# Estimates from a network trained on simulations for real and hypothetical materials (not simulated directly)

[ML-PBEsol] Ti7EuB16 [I4mm]: shear modulus = 227 GPa
[ML-r²SCAN] RhSbO4 [Cmmm]: shear modulus = 95 GPa